| formula | symmetry | case | theory | remark | result |
|---|---|---|---|---|---|
| orthorhombic IrGe | Pnma, No. 62 | - | ML-r2SCAN | - | ρ(300 K) 36.3 micro-ohm cm |
| amorphous Ga-S-Te-Sr-As (28 at.% S, 20 at.% Te, 11 at.% Sr and 10 at.% As, balance Ga) | - | - | an ML model of a learned potential | - | volumetric mass density 4.39 g cm⁻³ |
| PtSn (101̄0) deposited on Ni₃S₂ (213̄1) | - | - | ML-r2SCAN+rVV10 | this method failed a lab check | separation work 1.32 J/m² |
| tetragonal Sn₂RuNiNb₂ | I4̄2d, No. 122 | zinc substitutional on tin | ML-r2SCAN with HSE06 band edges | further charges may be stable | trap level E_t − E_v (+/0) 0.16 eV |
| amorphous ITZO (Sn:In:Zn = 62:20:18) | - | - | ML-r2SCAN | a learned potential made the glass | static dielectric constant 15.0 |
| orthorhombic GaGd₃S₆ | Cmc2₁, No. 36 | - | ML-r2SCAN, with HSE06's ε∞ | - | static dielectric constant κ 13.1 |
| amorphous SiO₂ with an Au₃Mn overlayer | - | - | ML-r2SCAN | a learned potential made the glass | rigid work of separation 0.15 J/m² |
| orthorhombic Mo₁₂In₁₁GdO₄₈ | Cmmm, No. 65 | - | ML-r2SCAN+U | - | predicted energy band gap 1.70 eV |
| triclinic RuSi₈As₈S₇ | P1, No. 1 | - | ML-r2SCAN | - | predicted energy band gap 1.14 eV |
| hexagonal ZrHfCTe | P6̄m2, No. 187 | - | ML-r2SCAN | - | ρ(300 K) 23.0 micro-ohm cm |
| Zn₀.₆₈₇₅Cd₀.₃₁₂₅Se/Zn₀.₇₅Mg₀.₂₅Se₀.₉₃₇₅Te₀.₀₆₂₅ heterojunction, (001) orientation, at the in-plane lattice constant of Zn₀.₈₇₅Cd₀.₁₂₅Se | - | - | ML-HSE06 with spin–orbit coupling | this method failed a lab check | VBM of Zn₀.₆₈₇₅Cd₀.₃₁₂₅Se relative to Zn₀.₇₅Mg₀.₂₅Se₀.₉₃₇₅Te₀.₀₆₂₅ 0.09 eV |
| Zr₂Si/diamond (111) contact | - | - | ML-r2SCAN with HSE06 band edges | this method failed a lab check | n-type Schottky barrier 4.05 eV |
| amorphous silicon aluminum boron lanthanum oxide (Si₀.₆₁Al₀.₂B₀.₁La₀.₀₉O₁.₈₀₅) | - | - | ML-r2SCAN with HSE06's shift | a learned potential made the glass; this method failed a lab check | predicted Tauc gap 6.74 eV |
| rhombohedral Sn₂Au₄MgSr | R3̄m, No. 166 | - | ML-r2SCAN | - | shear modulus 15.6 GPa |
| amorphous Pb20Ag80 | - | - | ML-r2SCAN with HSE06's shift | a learned potential made the glass; this method failed a lab check | predicted Tauc gap 1.87 eV |
| amorphous As-Ge-Ga (32 at.% Ge and 24 at.% Ga, balance As) | - | - | ML-r2SCAN | a learned potential made the glass | static dielectric constant 19.2 |